Machine-learning estimates for known or invented materials (not calculations).

With ML-DD-RSH-CAM, we obtain for the O vacancy (VO) in Rh<sub>2</sub>O<sub>3</sub> (Fdd2) (remark: further charges may be stable) an acceptor ionization energy (0/1−) of 1.33 eV.